Estimates, from a fitted model

ML-estimated static dielectric constant
Sr4GeN4 is 15.3
tetragonal NbCrPbO6 (P42nm) is 44.5
Rb6Bi4O9 is 10.3
SrNbGa3Pb2O10 is 43.7
Mn2EuS5 is 16.8
Rb5ZnFe2ClO6 is 8.4
Sc0.0236Li3B0.0354SbO4.089 is 11.0
CeSm6PO13 is 16.6
BaCa(CrO4)2 (I41/a) is 9.5
ErScO3 is 23.4
LiV3Ni2O10 is 9.8
SrTi4Mn3As6O30 is 15.7
HoBi2ICl4 is 15.1
MoBr6 (R-3) is 8.2
Cu2PdCl6 is 5.9
Mn3HgNO6 is 12.2
BaZrTa2O8 is 76
cubic Sr0.25Ca2Ce0.016Y0.75VO6.032 (Fm-3m) is 12.0
Ba2La2NiO6 is 27.2
Dy2MnCoO6 is 16.4
MoH6 is 7.8
Ba2LaAsO6 is 19.7
Cd2Ge2N2O is 14.1
Ba2Cu(ClO)2 is 9.5